Crystal	Symmetry	Case	Method	Remark	Result
tetragonal Cs1 H3 Zr2 (001) surface	P4/nmm, tetragonal	-	ML-r2SCAN	-	r2SCAN-calculated oxygen adsorption energy ΔE_O -0.66 eV
orthorhombic Au2 Cr1 Ge1 Te2	Fmmm, orthorhombic	-	ML-r2SCAN	-	E_form -0.06 eV per atom
orthorhombic Ag4 Er3 Sn4 (100) surface	Immm, orthorhombic	-	ML-r2SCAN	-	surface energy γ 1.16 J m-2
triclinic Fr1 H1 O7 S2	P-1, triclinic	-	ML-r2SCAN	-	effective mass (holes) 18.8 m_e
cubic As4 In6 Mg1 Se4	F-43m, cubic	-	ML-r2SCAN+rVV10	-	predicted Eg 0.63 eV
LaRh2(100) [Fd-3m]/BN(110) [F-43m] interface	-	-	ML-r2SCAN+rVV10 with HSE06 band edges	this method failed a lab check	Schottky barrier to the conduction band 2.65 eV
Pm-3m ScPt3(100) on Fm-3m PbS(100)	-	-	ML-r2SCAN+rVV10 with HSE06 band edges	this method failed a lab check	Schottky barrier to the conduction band -0.01 eV
trigonal Al1 Ga1 S2 Se1	P3c1, trigonal	-	ML-r2SCAN+rVV10	-	effective mass (holes) 1.22 m_e
monoclinic Br4 Ge1 Rb2	P21/m, monoclinic	300 K	ML-r2SCAN	-	κL (isotopically pure) 0.33 W/m·K
Al host with Be solute at T = 450 K	-	-	ML-r2SCAN	-	grain boundary segregation free energy -0.38 eV
orthorhombic Ga1 Ge2 Mg6 (010) surface	Immm, orthorhombic	-	ML-r2SCAN	-	vacuum work function 3.79 eV
Ta6Ru5Al7	P63/mmc	-	ML-r2SCAN	-	predicted Eg 0.00 eV
triclinic Ca1 Ge2 Ni1 O6	P-1, triclinic	-	ML-r2SCAN+U	without LO-TO splitting	highest optical phonon frequency at Γ 847 1/cm
Ni(001) bonded to B-type pentoxide-structured Ta2O5(111)	-	-	ML-r2SCAN+rVV10 with HSE06 band edges	-	Schottky barrier to the conduction band 1.11 eV
BiOI monolayer contacted by VTe2	-	-	ML-r2SCAN+rVV10 with HSE06 band edges	this method failed a lab check	Schottky barrier to the conduction band 0.05 eV
orthorhombic Al1 Bi2 Nd1 Sb3 Sn1 (201) surface	Cmmm, orthorhombic	-	ML-r2SCAN	-	surface energy γ 0.43 J m-2
Mn3GaC on β-Ga2O3(100)	-	-	ML-r2SCAN	-	interface energy E_int 2.52 J m-2
rhombohedral Dy1 K1 S2	R-3m, rhombohedral	-	ML-r2SCAN+rVV10	-	effective mass (holes) 0.88 m_e
β-AlGaO3/β-Al0.5In0.25Ga1.25O3 on β-AlGaO3(001)	-	-	an ML model of a dielectric-dependent hybrid + SOC	this method failed a lab check	conduction band step from β-AlGaO3 to β-Al0.5In0.25Ga1.25O3 -0.84 eV
monoclinic Ga2 O1 Sc4	P21/m, monoclinic	-	ML-r2SCAN	-	plasma frequency ωp 1.64 eV
Sm7Se6Br9	P2/c	(100) surface, from the bulk band edges	ML-r2SCAN+rVV10	4f levels left out	IP 5.82 eV
orthorhombic Ac1 F5 K2	Cmcm, orthorhombic	-	ML-r2SCAN	-	conduction-band effective mass 0.60 m_e
In0.1875Ga0.8125As0.625Sb0.375/In0.6875Al0.3125As0.4375Sb0.5625 heterojunction grown on In0.75Ga0.25As(001)	-	-	ML-HSE06 + SOC	this method failed a lab check	valence band step from In0.6875Al0.3125As0.4375Sb0.5625 to In0.1875Ga0.8125As0.625Sb0.375 -0.09 eV
amorphous Si–Sn–Ga–O (23.1 at.% Si, 7.1 at.% Sn, 3.7 at.% Ga and 66 at.% O)	-	-	ML-r2SCAN	a learned potential made the glass	DC dielectric constant 5.77
trigonal Bi12 Cl7 I21 S4	P3m1, trigonal	-	ML-r2SCAN+rVV10	-	conduction-band effective mass 0.59 m_e
triclinic Ag2 Ir2 Pt1	P-1, triclinic	-	ML-r2SCAN	-	E_form 0.06 eV per atom
antimonene monolayer contacted by TaN(100)	-	-	ML-r2SCAN+rVV10 with HSE06 band edges	this method failed a lab check	Schottky barrier to the conduction band 0.77 eV
La2Hf4Si21Te2N34	P1	-	ML-HSE06	-	predicted Eg 2.62 eV
tetragonal Cu1 La5 S8	I422, tetragonal	-	ML-r2SCAN+rVV10	-	r2SCAN-BTE orientationally averaged lattice thermal conductivity at 300 K in the isotopically pure limit 1.32 W/m·K
monoclinic Al3 C3 Mo2 Nb4	C2/c, monoclinic	-	ML-r2SCAN	-	bulk modulus B0 198 GPa
hexagonal Ge1 La1 P1	P-62m, hexagonal	-	ML-r2SCAN	-	bulk modulus B0 69 GPa
cubic Ga1 O3 Ru1	Im-3, cubic	-	ML-r2SCAN	-	predicted Eg 0.05 eV